Compound  Space group  Functional  Interband ε2 (0.75 eV)
orthorhombic MgRh3Pd4  Pmma, No. 51  ML-r2SCAN meta-GGA  96